The following values are all machine-learning estimates of the named functional's results, rather than calculations or measurements. Some random noise has been added.

With ML-HSE06, the pair binding energy (neutral charge states, negative if unbound) for Sc occupying one Ge site and Ta occupying one Ge site in adjacent positions in the SiGe (F-43m) lattice is 1.3 eV.
Modelling Mo(110) on LaScO3(010) (orthorhombic perovskite structure) with 13.8 B atoms per square nanometre between them (remark: this method failed a lab check: a work of adhesion's change between two substrates) with ML-r2SCAN+rVV10, one finds that the interfacial work of separation is 2.4 J/m².
We report the ML-HSE06 association energy (energy released on pairing, with all species neutral) for the nearest-neighbour pair of the Al_i defect and Na at an interstitial site in zinc-blende ZnS as 1.1 eV.
The ML-HSE06 number for the cumulative binding energy of a cluster of two Sb and two S substituted next to a vacancy in Si (remark: all defects neutral) is about 9.1 eV.
ML-HSE06 pair binding energy (energy of the isolated neutral defects minus that of the neutral pair) for a defect pair in SiGe, ordered as zinc blende (the real alloy is random) with the C_i defect next to the Mn-on-Si substitution: 2.21 eV.
Evaluating the neutral-state binding energy for the nearest-neighbour configuration of one Sr atom in place of a host Si atom and the La_Si substitutional defect in silicon with ML-HSE06 gives 1.5 eV.
Going by ML-r2SCAN, the minimum segregation energy (interface minus semiconductor interior, at the most favourable site) for Si occupying one Ge site located at the Ge(001)/ZrSi (FeB type) boundary (remark: an idealized interface) should be about -0.34 eV.
We consider the Ge_Si substitutional defect at the junction of TaGe2 and Si(001) (remark: an idealized interface), for which the ML-r2SCAN interfacial segregation energy is 0.3 eV.
Property: neutral complex binding energy; system: the nearest-neighbour configuration of C at an interstitial site and a single Fe interstitial in germanium; ML-HSE06 value: 2.1 eV.
ML-HSE06 | a single Si atom replacing Se and an added Hf atom on top of the layer in adjacent positions in the monolayer WSe2 lattice (remark: all defects neutral) | defect-pair binding energy | about 1.0 eV
Next is silicon containing the W_i defect attached to a vacant site bordered by three Zn in substitutional positions, where ML-HSE06 puts the trap binding energy (last interstitial only, all species neutral, positive if trapped) at 2.04 eV.
With ML-HSE06, the pair binding strength (energy by which the neutral pair lies below its separate neutral constituents) for substitutional Mn on the Ge site directly beside the Y-on-Si substitution in SiGe is 2.0 eV.
The table lists the ML-HSE06 neutral binding energy (referenced to the two isolated neutral defects, positive if pairing is favoured) for an interstitial Zn atom immediately neighbouring the Al_i defect in germanium as about 1.0 eV.
For the Sb(0001)/MnP-type NiSi(011) stack with 9.1 atoms/nm² of N between the layers (remark: not checked against measurements), ML-r2SCAN gives the work of separation (relaxed separated slabs minus the joined interface, per unit area, with the impurity on its preferred side) as about 0.6 J/m².
